Estimated by a model fitted to DFT

surrogate r2SCAN+rVV10 gives the MnGa (001) [P4/mmm]/HoTl (100) [Pm-3m] interface a work of separation of 2.87 J/m². surrogate r2SCAN+rVV10 predicts that the ZrTe (11-20) [P-6m2]/YSi2 (001) [I41/amd] interface has a work of separation of 1.48 J/m². surrogate r2SCAN+rVV10 gives P63/mmc Zr3Al3C5(0001) on R-3m Ba3Nb2O8(01-12) (remark: this method failed a lab check: work of separation) a work of separation of 1.11 J/m². surrogate r2SCAN+rVV10 gives Fm-3m Na2Se(110) on P4/nmm BaHI(001) a work of separation of 0.31 J/m². surrogate r2SCAN+rVV10 gives Pmmn Ag3Sn(100) on P-6m2 MoC(10-10) a work of separation of 2.17 J/m². surrogate r2SCAN+rVV10 predicts that the TiAl (001) [P4/mmm]/Cu (100) [Fm-3m] interface has a work of separation of 3.97 J/m². surrogate r2SCAN+rVV10 gives the CaMoO4 (001) [I41/a]/HfZrO4 (001) [P-1] [baddeleyite (001)] interface a work of separation of 2.26 J/m². surrogate r2SCAN+rVV10 predicts that the TbHg (100) [Pm-3m]/ScSe (100) [Fm-3m] interface has a work of separation of 1.63 J/m². surrogate r2SCAN+rVV10 gives the Ti2AlC (0001) [P63/mmc]/CaZnF4 (001) [I41/a] interface (remark: this method failed a lab check: work of separation) a work of separation of 2.58 J/m². surrogate r2SCAN+rVV10 gives the BaH2 (100) [Pnma]/TlBiS2 (01-12) [R-3m] interface a work of separation of 0.99 J/m². surrogate r2SCAN+rVV10 gives the Au (111) [Fm-3m]/BaZnF4 (110) [Cmc21] interface (remark: this method failed a lab check: work of separation) a work of separation of 0.44 J/m². surrogate r2SCAN+rVV10 predicts that Re(0001) on WB(112) (α-MoB structure) (remark: this method has passed no lab check, and failed one on pairs that react) has a work of separation of 4.99 J/m². surrogate r2SCAN+rVV10 predicts that Fm-3m ScSb(100) on I-4 BPO4(100) (remark: this method failed a lab check: work of separation) has a work of separation of 0.45 J/m². surrogate r2SCAN+rVV10 predicts that the ZnS (110) [F-43m]/Gd2O3 (110) [Ia-3] interface has a work of separation of 1.12 J/m². surrogate r2SCAN+rVV10 predicts that a film of Ca (001) on B-terminated TaB2 (0001) (aluminium diboride type) (remark: this method has passed no lab check, and failed one on pairs that react) has a work of separation of 2.93 J/m². surrogate r2SCAN+rVV10 gives the Hf5Ge3 (10-10) [P63/mcm]/TiAl (110) [P4/mmm] interface a work of separation of 3.52 J/m².